Estimated by a model fitted to DFT

Within ML-predicted hybrid DFT (HSE06), As on N's site next to La on Ga's site in wurtzite GaN (P63mc) (remark: shallow levels aren't counted) is found to have an ε(+3/+2) − E_v of 0.08 eV.
Within surrogate hybrid DFT (HSE06), the C_Al–In_Al complex in sapphire (alumina) (remark: shallow levels aren't counted) is found to have an ε(0/-1) − E_v of 4.93 eV.
Cl on S's site next to a vacancy of W in 2H-WS2 (P63/mmc) was studied in estimated hybrid DFT (HSE06) (remark: shallow levels aren't counted), where its ε(-1/-2) − E_v equals 0.95 eV.
Within ML-hybrid DFT (HSE06), Ti on W's site next to interstitial Cl in 2H-WSe2 (P63/mmc) (remark: shallow levels aren't counted) is found to have an ε(0/-1) − E_v of 0.31 eV.
Within ML-estimated hybrid DFT (HSE06), the Cd_Hf–Zr_Hf complex in polar orthorhombic hafnium oxide (Pca21) (remark: shallow levels aren't counted) is found to have an ε(-1/-2) − E_v of 1.17 eV.
The C_As–Ga_As complex in zinc blende gallium arsenide (F-43m) was studied in ML-estimated hybrid DFT (HSE06) (remark: shallow levels aren't counted), where its ε(-2/-3) − E_v equals 1.07 eV.
Within ML-predicted hybrid DFT (HSE06), the Mo_La–Sr_La complex in hexagonal lanthanum oxide (remark: shallow levels aren't counted) is found to have an ε(+1/0) − E_v of 2.59 eV.
The Li_Mg–Cl_i complex in cubic magnesium oxide (MgO) (Fm-3m) was studied in ML-hybrid DFT (HSE06) (remark: shallow levels aren't counted), where its ε(0/-1) − E_v equals 3.75 eV.
Within estimated hybrid DFT (HSE06), the V_Si–Na_i complex in c-silicon (remark: shallow levels aren't counted) is found to have an ε(-1/-2) − E_v of 1 eV.
Within ML-estimated hybrid DFT (HSE06), Ba on Zr's site next to F on O's site in monoclinic ZrO2 (P21/c) (remark: shallow levels aren't counted) is found to have an ε(+2/+1) − E_v of 0.51 eV.
Within ML-predicted hybrid DFT (HSE06), the Li_In–Ti_In complex in c-indium oxide (remark: shallow levels aren't counted) is found to have an ε(0/-1) − E_v of 0.9 eV.
The Mo_Zn–Ti_Zn complex in wurtzite zinc oxide was studied in ML-hybrid DFT (HSE06) (remark: shallow levels aren't counted), where its ε(+2/+1) − E_v equals 2.3 eV.